The following values are all machine-learning estimates of the named functional's results, rather than calculations or measurements. Some random noise has been added.

What does ML-r2SCAN give for the work of separation (relaxed, with the impurity staying on whichever surface gives the lower energy) of the Ca(111)-on-bixbyite-type Sc2O3(110) interface carrying a sheet density of 2.2e14 C atoms per cm² (remark: not checked against measurements)? about 0.9 J/m2.
The ML-HSE06 functional places the binding energy (separated minus paired, all defects neutral) for the Hf_Sn substitutional defect and interstitial Co in adjacent positions in the rutile SnO2 lattice at 0.9 eV.
The ML-HSE06 number for the binding energy (neutral pair relative to its separate neutral parts, positive if bound) of Y on the Ge sublattice directly beside Au occupying one Ge site in germanium is 1.4 eV.
Note on a dopant-vacancy complex of composition BeZn3V in Ge (remark: all defects neutral): total cluster binding energy with ML-HSE06 is 3.4 eV.
ML-HSE06 predicts the pair dissociation energy (energy needed to split the neutral pair into isolated neutral defects) for a complex of Co substituting for Sn and the Nb-on-Sn substitution at nearest-neighbour separation in rutile SnO2 to be 2.3 eV.
For reference, the ML-r2SCAN relaxed work of separation for an interface holding an amount of H equivalent to 0.83 ML between In(101) and C40-type TaSi2(11-21) (remark: not checked against measurements) is 0.65 J/m2.
The value we adopt for the ML-r2SCAN+rVV10 work of separation of the Au(001)/rutile-type IrO2(110) interface with an amount of F equivalent to 0.78 ML (remark: this method has passed no lab check, and failed one on pairs that react) is 2.2 J/m².
